Estimated by a model fitted to DFT

Q: What does ML-estimated r2SCAN+rVV10 give for InSe(0001) [P-6m2] grown on trigonal MgI2(0001)?
A: The work of separation is 0.22 J/m².

Task: estimate the ML-estimated r2SCAN+rVV10 result for Pm-3m TmAu(110) on I4/mcm W5Si3(101).
Answer: work of separation 3.23 J/m²

Task: estimate the ML-estimated r2SCAN+rVV10 result for Im-3m W(111) on Fddd TiSi2(111).
Answer: work of separation 4.57 J/m²

Q: What does ML-estimated r2SCAN+rVV10 give for hexagonal Ta2GaC(0001) grown on hexagonal GaN(11-20) (remark: this method failed a lab check: work of separation)?
A: The work of separation is 3.25 J/m².